# A fitted model's guesses for materials that may not exist

## A15 IrNb3, (321)-oriented surface
ML-r2SCAN+rVV10 results
electron work function: 3.97 eV